# Approximate values from a learned model

crystal  symmetry  functional  rms Fermi velocity ⟨v_F²⟩^(1/2) [×10⁵ m/s]
AgNb5C6  C2/m  ML-r2SCAN meta-GGA  4.64
tetragonal LaGa₂Cu₂  I4/mmm  ML-r2SCAN meta-GGA  6.26